To the reader: each result here is what a machine-learned model estimates the named functional would give, not a calculation or measurement. Some random noise has been added.

Checked the ML-r2SCAN+rVV10 work of adhesion (energy per area to part the interface into relaxed surfaces, leaving the impurity where the energy is lower) for the Sr(111)/N-ended ε-Fe2N-type Ta2N(-12-11) interface after the addition of 4.9 P atoms per square nanometre (remark: this method has passed no lab check, and failed one on pairs that react) and got 1.7 J/m2.
With exchange and correlation described by ML-r2SCAN, the film-substrate work of separation (including relaxation, with the impurity remaining on the surface where it is more stable) for a film of Rh(001) on ZrO2(100) (polar orthorhombic hafnia structure) with 11.7 H atoms per square nanometre at the interface (remark: not checked against measurements) is about 0.7 J/m².
When a film of Nb(110) on YB-ended YB2(11-21) (aluminium diboride structure) with N impurities at 1.1e15 cm⁻² at the interface (remark: not checked against measurements) is treated with ML-r2SCAN, the relaxed separation work is 2.5 J/m2.
Estimated relaxed interfacial work of separation for Ag(001) in contact with PtCoO2(01-12) (delafossite structure) across an interface containing Cr at an areal density of 10.4 nm^-2 (remark: this method has passed no lab check, and failed one on pairs that react) (ML-r2SCAN+rVV10): 2.41 J/m².
Applied to orthorhombic perovskite-type YAlO3(001) coated with Cr(110), with 9.0e14 atoms/cm² of H at the boundary (remark: this method failed a lab check: a work of adhesion's change between two substrates), ML-r2SCAN+rVV10 gives the work of separation as 1.37 J/m².
The relaxed work of separation for Mo(110) deposited over N at 2.9 atoms per nm² on NbB(111) (CrB structure) (remark: this method has passed no lab check, and failed one on pairs that react), according to ML-r2SCAN+rVV10, is 4.41 J/m2.
The entry for a film of Ru(0001) on RuO2(110) (rutile structure) with Mn at a coverage of 1/3 ML at the interface (remark: this method has passed no lab check, and failed one on pairs that react) records the ML-r2SCAN+rVV10 relaxed work of separation (impurity left on the energetically preferred surface) as about 3.6 J/m2.
If ML-r2SCAN+rVV10 is used for W(110) on HfC(001) (rock salt structure) with 12.8 F atoms per square nanometre between them (remark: this method has passed no lab check, and failed one on pairs that react), the resulting relaxed work of adhesion is 1.32 J/m².
Next is the Rh(111)/Si-ended X1 oxyorthosilicate-type La2SiO5(010) stack with 2/3 ML of H between the layers (remark: not checked against measurements), where ML-r2SCAN puts the relaxed separation energy per unit area at 0.3 J/m2.
With the ML-r2SCAN functional, the impurity-modified work of separation for a film of Li(110) on ζ-Fe2N-type Mo2C(111) with 9.2 atoms of O per square nanometre at the interface (remark: not checked against measurements) works out to about 0.8 J/m2.
Property: work of separation after relaxation; system: the Cu3Au(111)/IrO2(101) (rutile structure) junction incorporating 8.2 Mg atoms per square nanometre (remark: this method has passed no lab check, and failed one on pairs that react); ML-r2SCAN+rVV10 value: 1.5 J/m².
The ML-r2SCAN result for the work of separation (relaxed, with the impurity staying on whichever surface gives the lower energy) of the Tl(0001)/baddeleyite-type ZrO2(-111) interface after the addition of 12.8 atoms of C per square nanometre (remark: not checked against measurements) is 0.0 J/m².
The ML-r2SCAN+rVV10 prediction for the relaxed work of separation (impurity left on the energetically preferred surface) of Ir(001) on β-gallia-type Ga2O3(100) with an amount of N equivalent to 0.11 ML trapped beneath the film (remark: this method failed a lab check: a work of adhesion's change between two substrates) is 0.93 J/m².
For Rh(111) on rock salt-type TiN(001) with 13.4 atoms/nm² of S trapped beneath the film (remark: this method has passed no lab check, and failed one on pairs that react), ML-r2SCAN+rVV10 gives the relaxed work of separation (cost per unit area of detaching the film, with the impurity on the more favourable face) as about 0.96 J/m².
For the relaxed separation work (lower of the values for leaving the impurity on the film or on the substrate) for the TiAl(101)/Hf-ended SrHfO3(101) (orthorhombic perovskite structure) stack with C at an areal density of 13.6 nm^-2 between the layers (remark: this method failed a lab check: a work of adhesion's change between two substrates), the ML-r2SCAN+rVV10 value is 1.0 J/m².
